Surrogate-model predictions

| Compound | Case | Method | Pairing energy for Al_{Ge}× + Sr_{Ge}× → (Al_{Ge}–Sr_{Ge})× (isolated defects minus complex) [eV] |
|---|---|---|---|
| alpha-quartz GeO2 | complex formed by substitutional Sr on the Ge site and substitutional Al on the Ge site | ML-estimated HSE | 1.62 |